# Predictions of a model fitted to DFT for possibly hypothetical materials

Calculations on Ge2Ir3Pd3 in Pmmm with ML-r2SCAN yield a VLT (10 nm film) of 11.0 %. With ML-r2SCAN, we obtain for cubic In3GaLa in Pm-3m a VLT (10 nm film) of 20.0 %. With ML-r2SCAN, we obtain for monoclinic SnPt2CaSb in P21/m a VLT (10 nm film) of 37.0 %. Calculations on Cu5Se in P-62m with ML-r2SCAN yield a VLT (10 nm film) of 23.9 %. With ML-r²SCAN+rVV10, we obtain for cubic Bi2SnHg in Fm-3m a VLT (10 nm film) of 13.6 %. Calculations on trigonal Au2PdTe6 in P-31m with ML-r2SCAN yield a VLT (10 nm film) of 23.8 %. With ML-r²SCAN+rVV10, we obtain for MnGe2S4 in R-3m a VLT (10 nm film) of 45.1 %. Calculations on orthorhombic Rh6TiSc5 in Cmmm with ML-r2SCAN yield a VLT (10 nm film) of 40.2 %. Calculations on monoclinic W5NiC3 in C2/m with ML-r2SCAN yield a VLT (10 nm film) of 19.9 %. With ML-r2SCAN, we obtain for Gd2AlGe6 in C2/m a VLT (10 nm film) of 17.7 %. Calculations on orthorhombic Sc4SbP2 in Cmcm with ML-r2SCAN yield a VLT (10 nm film) of 34.6 %. With ML-r2SCAN, we obtain for tetragonal Ga8Cu4Ho in I4/mmm a VLT (10 nm film) of 11.6 %. Calculations on orthorhombic Rh2CoIn3CrMg6 in Pmmm with ML-r2SCAN yield a VLT (10 nm film) of 25.1 %. Calculations on BaIrGa in I-43m with ML-r²SCAN+rVV10 yield a VLT (10 nm film) of 32.8 %. Calculations on Al2Zn2Pd2PtRh in P-31m with ML-r2SCAN yield a VLT (10 nm film) of 39.7 %. With ML-r2SCAN, we obtain for Ba2Pt6ZnCo in R-3m a VLT (10 nm film) of 22.9 %.